Rough figures, taken from calculations and perturbed at random

{"formula": "zinc-blende GaP", "case": "N at a P site next to an extra, interstitial H atom", "xc": "approximate HSE06", "0/-1 thermodynamic level below the CBM [eV]": -0.09}
{"formula": "monoclinic HfO2", "case": "Ti replacing a Hf atom next to interstitial N", "xc": "approximate HSE06", "remark": "Ti_Hf–N_i can rearrange into a lower defect", "transition level below conduction band (+1/-1) [eV]": 2.86}
{"formula": "hexagonal La2O3", "case": "first-neighbour pair formed by the O interstitial and H at an interstitial site", "xc": "approximate HSE06", "remark": "the host may rearrange around H_i–O_i(-3); H_i–O_i(-3) may not be converged", "-1/-3 level below the conduction band minimum [eV]": 2.03}
{"formula": "cubic Sc2O3", "sg": "Ia-3", "case": "aluminum atom occupying a scandium site next to magnesium on the scandium site", "xc": "approximate HSE06", "remark": "the host may rearrange around Al_Sc–Mg_Sc(+1); the host may rearrange around Al_Sc–Mg_Sc(+2)", "transition level below conduction band (+2/+1) [eV]": 5.7}
{"formula": "α-Al2O3", "sg": "R-3c", "case": "Mg on the Al site beside a Hf atom occupying an Al site", "xc": "approximate HSE06", "depth of the -1/-2 level below the CBM [eV]": 0.42}
{"formula": "monoclinic ZrO2", "case": "nearest-neighbor pair of a Si atom occupying a Zr site and C in place of one O atom", "xc": "approximate HSE06", "remark": "the host may rearrange around C_O–Si_Zr(+6); C_O–Si_Zr(+6) may not be converged", "+6/+4 level below the conduction band minimum [eV]": 3.36}
{"formula": "zinc-blende CdTe", "case": "Cl on Te's site next to interstitial H", "xc": "approximate HSE06", "energy of the +2/0 transition below the conduction band bottom [eV]": 0.43}
{"formula": "HfZrO4", "sg": "Pc", "case": "C on O's site, an ordered alloy", "xc": "approximate HSE06", "+2/-2 thermodynamic level below the CBM [eV]": 2.38}